Q: What does ML-r2SCAN+rVV10 give for amorphous Al0.34Sr0.34La0.32Ox (remark: a learned potential made the glass)?
A: The formation energy relative to the pure elements is -3.38 eV per atom.